Surrogate-model predictions

P4/mmm FePt(100) on Ibam SiSe2(100)
functional: surrogate r2SCAN+rVV10
remark: this method failed a lab check: work of separation
work of separation per unit area: 1.57 J/m^2

Pm3̄m SrMg(110) with an Im3̄m Na(110) overlayer
functional: surrogate r2SCAN+rVV10
work of separation per unit area: 0.69 J/m^2

I4̄ BPO₄(100) with an I4/mmm In(001) overlayer
functional: surrogate r2SCAN+rVV10
remark: this method failed a lab check: work of separation
work of separation per unit area: 0.27 J/m^2

Fdd2 Au₂O₃(010) with a R3̄m RbTmO₂(101̄4) overlayer
functional: surrogate r2SCAN+rVV10
work of separation per unit area: 1.61 J/m^2

Fm3̄m Pt(100) with a Pm3̄m YAg(110) overlayer
functional: surrogate r2SCAN+rVV10
work of separation per unit area: 4.59 J/m^2

P4₂/nmc HfO₂(001) with a Pnma NiSi(001) overlayer
functional: surrogate r2SCAN+rVV10
remark: this method failed a lab check: work of separation
work of separation per unit area: 1.57 J/m^2

P6/mmm LaZn₅(112̄1) with a Cmce Ga(001) overlayer
functional: surrogate r2SCAN+rVV10
work of separation per unit area: 1.93 J/m^2

Pmc2₁ InGaN₂(010) [wurtzite (10-10)] with a C2/m Ni₃Sn₄(100) overlayer
functional: surrogate r2SCAN+rVV10
remark: this method failed a lab check: work of separation
work of separation per unit area: 2.35 J/m^2

Pm-3m TmIn3(111) on P63/mmc Tb(10-10)
functional: surrogate r2SCAN+rVV10
work of separation per unit area: 2.28 J/m^2

film of Ce(001) on HfO₂(101) (tetragonal zirconia structure)
functional: surrogate r2SCAN+rVV10
remark: this method failed a lab check: a work of adhesion's change between two substrates
interface separation energy: 1.91 J/m^2

P2₁ Te₂O₅(001) with a P6/mmm HfB₂(0001) overlayer
functional: surrogate r2SCAN+rVV10
remark: this method failed a lab check: work of separation
work of separation per unit area: 4.1 J/m^2

P3₁21 Te(101̄0) with a R3̄m CsICl₂(011̄2) overlayer
functional: surrogate r2SCAN+rVV10
work of separation per unit area: 0.2 J/m^2

R3̄m LiCoO₂(0001) with a Pnma PtSi(011) overlayer
functional: surrogate r2SCAN+rVV10
remark: this method failed a lab check: work of separation
work of separation per unit area: 0.79 J/m^2

I4/mmm WSi2(001) on I4/mmm Rb2HgO2(001)
functional: surrogate r2SCAN+rVV10
remark: this method failed a lab check: work of separation
work of separation per unit area: 0.36 J/m^2

Pnma Ir3Si4(100) on I4/mmm RbAgO(110)
functional: surrogate r2SCAN+rVV10
remark: this method failed a lab check: work of separation
work of separation per unit area: 0.64 J/m^2

P4/nmm SrHBr(001) with a P6/mmm LaCu₂(101̄1) overlayer
functional: surrogate r2SCAN+rVV10
remark: this method failed a lab check: work of separation
work of separation per unit area: 0.33 J/m^2

Fd3̄m YIr₂(111) with a Fm3̄m Rh(100) overlayer
functional: surrogate r2SCAN+rVV10
work of separation per unit area: 4.58 J/m^2

P6₃/mmc NiAs(101̄1) with a P4/mmm BaNb₇O₉(001) overlayer
functional: surrogate r2SCAN+rVV10
work of separation per unit area: 1.21 J/m^2

Pd(001) on B-ended ReB2(0001) (rhenium diboride structure)
functional: surrogate r2SCAN+rVV10
remark: this method has passed no lab check, and failed one on pairs that react
interface separation energy: 3.44 J/m^2

Pnma NiSi(111) on I4/mcm Ta5Si3(101)
functional: surrogate r2SCAN+rVV10
work of separation per unit area: 4.29 J/m^2

P6/mmm MgB₂(101̄0) with a P6/mmm NbB₂(0001) overlayer
functional: surrogate r2SCAN+rVV10
work of separation per unit area: 5.67 J/m^2

I4/mmm TiAl₃(001) with a Pnma Ni₂Si(001) overlayer
functional: surrogate r2SCAN+rVV10
work of separation per unit area: 4.01 J/m^2

P3̄m1 TiS₂(0001) with a Fm3̄m TiN(100) overlayer
functional: surrogate r2SCAN+rVV10
remark: this method failed a lab check: work of separation
work of separation per unit area: 1.43 J/m^2

Fd3̄m C(111) with an Im3̄m Cr(110) overlayer
functional: surrogate r2SCAN+rVV10
remark: this method failed a lab check: work of separation
work of separation per unit area: 5.26 J/m^2